Estimates, from a fitted model

compound | ML-estimated room-temperature thermal conductivity [W/(m K)]
Ho2Te3 | 1.36
RbK5Mn3Te3Se3 | 0.97
Ag8GeO9Tb2 | 0.94
Ag3B2I6Br3 | 0.296
BaGe0.8Al0.2Se3 | 0.67
Ag5NCl2 | 0.64
Sm3La5O12 | 2.11
Co0.28CuS4Sn1.72 | 1.18
SnSe3 | 1.53
GdZn2P2 | 4.37
Ca7Si(LaO3)6 | 1.71
Ag3TaO3.52Se0.48 | 0.61
Li3Ag19Sn2Se12S3 | 0.246
Cs2Cd3Pb2S8 | 0.63
BiMgO | 11.2
MnAs2 | 4.77
Zn0.99Cd0.01Te | 9.4
Pd3S2 | 13.3
CrVAs3 | 3.85
MnBr | 2.43
YLiSb | 10.0
Li5InSe4 | 2.84
TbCoSb | 2.17
KGeF3 | 1.30